A fitted model's guesses for known or invented materials (not simulated directly):

compound  space group  theory  formation energy with spin-orbit coupling [eV/atom]
MgScNi7Pd  P-62m  ML-r2SCAN  -0.2
tetragonal CaCuMgVSe4  P4/nmm, tetragonal  ML-r2SCAN  -1.2